Estimates, from a fitted model

For each compound: ML-estimated energy of formation [eV/at.]; ML-estimated melting temperature [kelvin]; ML-estimated hardness [GPa]; ML-estimated highest phonon frequency [cm⁻¹]; ML-estimated characteristic Debye temperature [K]
CBr | 0.10, 574, 1.27, 1300, 168
Cs2LaAgI6 | -1.52, 875, 0.78, 150, 106
Ta2O (P-31m) | -1.38, 2568, 10.7, 480, 368
CaZrN | -1.20, 1975, 5.6, 510, 418
CaH2OBr2 | -1.74, 659, 0.84, 2000, 229
BiCl9Te (No. 46) | -0.71, 398, 0.75, 400, 134
NaAlSiH2O5 | -2.51, 1088, 5.0, 2500, 563
In0.94Bi0.06 | -0.04, 391, 0.53, 120, 116
MgZrO3 | -3.52, 2349, 10.8, 700, 624
Cr3Te | -0.05, 1517, 4.45, 270, 313
Cu1.4Ag0.6S | -0.22, 1054, 0.63, 310, 227
Y5Cd24 | -0.27, 1057, 1.62, 170, 231
HfAlPt2 | -1.14, 2096, 5.8, 260, 231
CrS3 | -0.63, 1117, 4.57, 510, 374
Cu2C | 0.46, 1269, 6.4, 740, 396
AlIO (No. 14) | -2.21, 1167, 3.07, 910, 229